{"formula": "orthorhombic Sc₃PtN₄", "sg": "Immm, #71", "xc": "ML-DFT (r2SCAN)", "cohesive energy [eV/atom]": 6.1}
{"formula": "C13H12N4O2S2", "sg": "P-1", "xc": "ML-r²SCAN+rVV10 shifted to the HSE06 gap", "birefringence at 589 nm": 0.5}
{"formula": "tetragonal Hf₂RhPd₉", "sg": "P4/mmm, #123", "xc": "ML-DFT (r2SCAN)", "bulk over shear modulus": 2.4}
{"formula": "Zr9TiNbRh", "sg": "Pnma", "xc": "ML-DFT (r2SCAN)", "width of hyperbolic range [eV]": 0.00}